These calculated values have been blurred a little, so none is exact.

Turning to N on O's site next to N on O's site in InGaZnO4 (P2/m, an ordered alloy) (remark: N_O–N_O(+3) may not be converged; the host may rearrange around N_O(+3); N_O(+3) may not be converged), the approximate HSE binding energy E<sub>b</sub> (isolated defects minus complex) for N<sub>O</sub> (q = 0) + N<sub>O</sub> (q = +3) ⇌ (N<sub>O</sub>-N<sub>O</sub>) (q = +3) amounts to 3.58 eV.
For Al on Zr's site next to F on O's site in HfZrO4 (Pc, an ordered alloy), approximate HSE gives the (1-/2-) defect level above the top of the valence band as about 5.3 eV.
Approximate r²SCAN migration barrier within the (0 0 1) plane for migration of the Ca interstitial in hexagonal MoS<sub>2</sub> (P6<sub>3</sub>/mmc, bulk 2H, charge state +2) (remark: r2SCAN's barrier changed by -0.28 eV from the smaller supercell to the larger, so it may not be converged in the cell's size): 1.4 eV.
With exchange and correlation described by approximate r²SCAN+rVV10 with HSE06 band edges, the conduction band step from BaMg<sub>2</sub>Bi<sub>2</sub> to BN for the hexagonal BN(0001)/BaMg<sub>2</sub>Bi<sub>2</sub>(0001) heterojunction is about 1.15 eV.
The entry for substitutional As on Ge or Si sites at the Si<sub>0.75</sub>Ge<sub>0.25</sub>/Si(001) interface (1.69×10¹⁴ per cm²) (remark: the alloy is an ordered stand-in) records the approximate HSE dopant segregation energy (interface minus Si bulk) as about 0.0 eV.
We report the approximate r²SCAN three-dimensional migration energy for migration of the Sb interstitial in tetragonal TiO<sub>2</sub> (I4<sub>1</sub>/amd, anatase, charge state +5) (remark: In r2SCAN a form with the displaced host atom further from the guest, or the host further rearranged, lies up to 0.4 eV below the lowest compact form) as about 2.02 eV.
Next is the vacancy–H complex (v<sub>Ge</sub>–H<sub>i</sub>) in zincblende SiGe (an ordered alloy) (remark: v_Ge–H_i(0) can rearrange into a lower defect; v_Ge–H_i(-1) can rearrange into a lower defect), where approximate HSE puts the acceptor ionization energy (0/1-) at about 0.45 eV.
The approximate r²SCAN result for the three-dimensional diffusion barrier (upper limit) of migration of the Al interstitial in orthorhombic HfO<sub>2</sub> (Pca2<sub>1</sub>, polar orthorhombic, charge state +3) (remark: 1 of the search's elastic bands or relaxations gave no result, which could hide a lower path) is about 3.52 eV.
The approximate r²SCAN+rVV10 with HSE06 band edges data give the hole barrier height for Fm-3m Cu(100) on Fm-3m ScN(100) (remark: this method failed a lab check: a barrier's change between two metals on one substrate) as about 1.2 eV.
Going by approximate r²SCAN, the E<sub>seg</sub> per defect for the (10-11) ruthenium grain boundary containing an interstitial carbon impurity in cavity 2 should be about -0.7 eV.
Note on substitutional B on the Ge site at the GaAs/Ge(110) interface (1.46×10¹⁴ per cm²): dopant segregation energy (interface minus Ge bulk) with approximate r²SCAN is 0.05 eV.
In the case of Cu Σ3(112) GB + V_Cu (loose site, 2× cell), the E<sub>seg</sub> per defect from approximate LDA (VASP, on a learned potential's structure) is -0.25 eV.
For reference, the approximate r²SCAN with HSE06 band edges electron barrier height for MoSi2 on Si(001), with segregated Zr (remark: this method failed its lab check) is about 0.70 eV.
Approximate HSE | Mg on In's site next to Zn on In's site in bixbyite In2O3 (Ia-3) | binding energy E<sub>b</sub> (isolated defects minus complex) for neutral pair from neutral constituents | about 1.7 eV
